Values estimated by a neural network for materials that may not exist (not first-principles results).

crystal  space group  functional  enthalpy of formation [eV per atom]
Be(SCN)2  #115  ML-r2SCAN+rVV10  -0.11